MgNiPdGa in F-43m, cubic was studied in ML-r²SCAN, where its shear modulus equals 34.2 GPa.
Within ML-r²SCAN, V2C on 4H-SiC(000-1) is found to have an interface energy of 2.71 J/m².
Within ML-r2SCAN, quasi-harmonic to first order, Nb3Fe2CoRh3 in Ima2, orthorhombic is found to have a mean linear thermal expansion at 300 K by r2SCAN of 8.3 10⁻⁶/K.
F-43m SiGe(110) on I-4 Cu2ZnSnS4(100) was studied in ML-r2SCAN+rVV10 with HSE06 band edges, where its valence offset (film less substrate) equals 0.67 eV.
Within ML-r2SCAN+rVV10, amorphous C75Si14H11 at 2.715 g/cm³ (remark: a learned potential made the glass) is found to have a Young's modulus of 330 GPa.
A dilute Co solute in Nb in Im-3m was studied in ML-r²SCAN, where its heat of solution from its element equals 0.27 eV.
Within ML-r2SCAN+U, TbIrO3 in Pnma, orthorhombic (evaluated at temperature T = 300 K) is found to have an isotopically pure lattice thermal conductivity of 6.9 W/(m K).
Within ML-r²SCAN, La(OH)2Cl in P2_1/m, monoclinic is found to have a mean electron effective mass of 2.10 electron masses.
Lu2MgS4 in Fd-3m was studied in ML-r2SCAN0 (remark: without LO-TO splitting), where its highest zone-center phonon frequency equals 358 cm⁻¹.
Within ML-r2SCAN+rVV10, LaBiSe3 in Pnma, orthorhombic (evaluated at temperature T = 300 K) is found to have an isotopically pure lattice thermal conductivity of 1.24 W/(m K).
Within ML-r²SCAN, an amorphous SiO2/HfO2 stack with an oxide layer whose cations are 50% polonium and 50% yttrium (remark: a learned potential made the glass; this method failed a lab check; the HfO2 is largely crystalline) is found to have a threshold shift of -0.736 V.
Sc6GaTe3S2 in C2/m was studied in ML-r²SCAN, where its estimated band gap equals 0.00 eV.
Within ML-r²SCAN, Sr2BiAlO6 in C2/m, monoclinic is found to have a mean electron effective mass of 0.41 electron masses.
Within ML-r²SCAN, CoZn on amorphous ZrO2 (remark: a learned potential made the glass; this method failed a lab check) is found to have an effective work function of 3.86 eV.
a-(SnO2)0.802(In2O3)0.099(SiO2)0.099 was studied in ML-r2SCAN+rVV10 (remark: a learned potential made the glass), where its formation energy equals -1.85 eV/atom.
Pm-3m ScF3(100) on Fm-3m Cu(100) was studied in ML-r2SCAN+rVV10 (remark: this method failed a lab check), where its work of separation equals 0.57 J/m².
Within an ML model of a learned potential, a-Ga8Sb17Te56S19 (at.%) is found to have a density of 5.36 g/cm³.
a (130)-oriented Mn2Al10GaCoIr4 surface in Cmmm, orthorhombic was studied in ML-r²SCAN, where its work function equals 4.47 eV.
a stack of two Hf3Se2 monolayers was studied in ML-r2SCAN+rVV10 (remark: this method failed a lab check), where its work of separation equals 0.502 J/m².
Within ML-r2SCAN+rVV10, SrMg2O6 in P4/mmm, tetragonal is found to have a formation energy of -1.84 eV per atom.
Within ML-r²SCAN, amorphous Y53Sc47 oxide (remark: a learned potential made the glass) is found to have a static dielectric constant of 19.3.
CdSe(0001) with a VPt2 overlayer was studied in ML-r²SCAN, where its interface energy equals 1.21 J/m².
Within ML-r2SCAN+rVV10, a film of tetragonal CsAuCl3(112) on α-AlAsO4(01-12) (remark: this method failed a lab check) is found to have a work of separation of 0.65 J/m².
H_i in Rb2Pt(CN)4 in Imma, orthorhombic was studied in ML-r2SCAN with HSE06 band edges (remark: further charges may be stable), where its transition level above valence band (+1/0) equals 2.33 eV.
The As–Cu antisite pair in LaCuAs in P2_13, cubic (charge: 0) was studied in ML-r2SCAN+rVV10, where its energy to exchange two nearby atoms equals 1.87 eV.
Within ML-r²SCAN, Ba3Mn8Al4Ir in Immm is found to have an estimated band gap of 0.00 eV.
Within ML-r²SCAN, AlN(000-1) with an AuGa2 overlayer is found to have an interface energy of 1.63 J/m².
a-(ZnO)0.579(MgO)0.328(Ga2O3)0.055(Al2O3)0.038 was studied in ML-r2SCAN+rVV10 (remark: a learned potential made the glass), where its density equals 4.54 g/cm³.
Within ML-HSE, Cs3NiTe3IO9 in Immm is found to have an estimated band gap of 2.76 eV.
a (001)-oriented Pa2Ge8W9 surface in Pmc2_1, orthorhombic was studied in ML-r²SCAN, where its adsorption energy of NH3 by r2SCAN equals -1.13 eV.
Within ML-r²SCAN, TiNi12Al3 in P4/mmm, tetragonal is found to have a bulk modulus of 206 GPa.
Within ML-r²SCAN, Ga3Pd4 in C2/m, monoclinic is found to have a shear modulus of 40.8 GPa.